Approximate values from a learned model for real and hypothetical materials.

[ML-DFT-r2SCAN] TiBeN2 (space group I-42d): highest longitudinal phonon frequency at gamma = 904 cm-1
[ML-DFT-r2SCAN] Sr2Al2SiO7 (space group P21): highest longitudinal phonon frequency at gamma = 1044 cm-1
[ML-r²SCAN+U] Fe15Li9O10F32 (space group R3m): highest longitudinal phonon frequency at gamma = 718 cm-1
[ML-r²SCAN+rVV10] RbNaZnHg2Br8 (space group P3m1): highest longitudinal phonon frequency at gamma = 228 cm-1
[ML-DFT-r2SCAN] BaSrNb2O7 (space group Immm): highest longitudinal phonon frequency at gamma = 880 cm-1
[ML-DFT-r2SCAN] CaPtGa2O6 (space group R-3): highest longitudinal phonon frequency at gamma = 680 cm-1
[ML-DFT-r2SCAN] Ga9Sm3CaSr2O21 (space group C2): highest longitudinal phonon frequency at gamma = 792 cm-1
[ML-DFT-r2SCAN] Be2S2O7 (space group P-1): highest longitudinal phonon frequency at gamma = 1300 cm-1